Surrogate-model predictions

ML-r2SCAN gives Pt migration by the interstitial mechanism in In2O3 [Ia-3] (bixbyite, charge +4) a migration enthalpy of 1.65 eV. ML-estimated HSE06 predicts that migration of interstitial tungsten in InP [F-43m] (zinc-blende, charge +2) has a diffusion barrier of 1.33 eV. surrogate r2SCAN gives Sn migration by the interstitial mechanism in Cu2O [Pn-3m] (cuprite, charge +4) a kinetic barrier to long-range diffusion of 1 eV. ML-estimated r2SCAN gives Co in interstitial configuration with charge 0 in InGaAs2 (ordered zinc-blende) a migration barrier of 0.28 eV. surrogate HSE06 predicts that C_int(+2) in MgO [Fm-3m] (rock-salt) has a hopping barrier for long-range diffusion of 2.34 eV. ML-predicted HSE06 gives Lu(i) carrying total charge +1 in Si (diamond-cubic) a migration barrier of 1.8 eV. surrogate r2SCAN predicts that Fe_i^+1 in SnO2 (rutile) has a migration enthalpy of 0.23 eV. ML-estimated HSE06 gives the Cr_C–V_C complex with charge -2 in C [Fd-3m] (diamond-cubic) a hopping barrier for long-range diffusion of 7.54 eV.